Machine-learning estimates, not calculations

We ran surrogate r²SCAN+rVV10 on P-6m2 NbN(10-11) on Cmmm BiTi8O7(010) and found that its interface separation energy is 3.2 J/m^2.